Estimated by a model fitted to DFT

Task: estimate the estimated HSE06 result for the C-Cd pair (C_Al–Cd_Al) in AlN (aluminum nitride).
Answer: binding energy (positive if they attract) (C_Al(-3) + Cd_Al(-1) → C_Al–Cd_Al(-4)) -0.71 eV

Q: What does estimated HSE06 give for C on O's site next to W on Hf's site in monoclinic HfO2 (P21/c)?
A: The binding energy (positive if they attract) (Fermi level at the host's own trapped hole's level) is -2.31 eV.

Q: What does ML-predicted HSE06 give for the Sc-Y pair (Sc_Al–Y_Al) in corundum (Al2O3)?
A: The binding energy (positive if they attract) (Sc_Al(-2) + Y_Al(0) → Sc_Al–Y_Al(-2)) is 0.82 eV.

Q: What does ML-predicted HSE06 give for the P-Sc pair (P_Ge–Sc_Si) in zinc blende Si0.5Ge0.5 (an ordered alloy)?
A: The binding energy (positive if they attract) (between neutral defects) is 2.03 eV.